Estimates from a network trained on simulations for real and hypothetical materials (not simulated directly)

4H-SiC(000-1) contacted by LaRh<sub>3</sub> | ML-r2SCAN with HSE06 band edges (remark: this method failed a lab check) | electron barrier: 1.30 eV